Q: What does ML-r2SCAN with HSE06's shift give for amorphous As26Si26Se48 (remark: a learned potential made the glass; this method failed a lab check)?
A: The predicted Eg (Tauc) is 1.95 eV.

Task: estimate the ML-r2SCAN with HSE06 band edges result for F(i) in SrSiF6 (No. 166) (remark: further charges may be stable).
Answer: (0/−) level relative to the valence band maximum 3.22 eV

Q: What does ML-DFT (r2SCAN) give for BaNbMg4 intermetallic (No. 191)?
A: The electrical resistivity at 300 K is 45.0 μΩ-cm.

Task: estimate the ML-DFT (r2SCAN) result for ZrAgRhAl intermetallic (No. 187).
Answer: predicted band gap 0.00 eV